These calculated values have been blurred a little, so none is exact

alpha-quartz SiO2 (P3221), vacancy of O next to a vacancy of O
functional: approximate HSE06 hybrid DFT
remark: v_O–v_O(+2) may not be converged
pair binding energy (positive means attraction) for V_O[0] + V_O[2+] → (V_O–V_O)[2+]: 1.45 eV

gallium nitride GaN, defect pair of a P-for-N substitution and a F interstitial
functional: approximate HSE06 hybrid DFT
(1−/1+) charge transition level above the VBM: 2.44 eV

ferroelectric orthorhombic HfO₂, defect pair of a Mg-for-Hf substitution and a Si-for-Hf substitution
functional: approximate HSE06 hybrid DFT
remark: the host may rearrange around Mg_Hf–Si_Hf(0); the host may rearrange around Mg_Hf(0)
pair binding energy (positive means attraction) for neutral pair from neutral constituents: 1.78 eV

SiC (F-43m), F migration by the interstitial mechanism, 3C, charge -1
functional: approximate HSE06 hybrid DFT
remark: At the lowest form or the saddle a carrier is only weakly bound, and spreads over much of the supercell; At the highest saddle the closed shell isn't the lowest electronic state
E_mig for 3D diffusion: 2.99 eV

theta-Al2O3 (C2/m), F on O's site next to Ga on Al's site
functional: approximate HSE06 hybrid DFT
pair binding energy (positive means attraction) for p-type limit, EF = Ev: -0.37 eV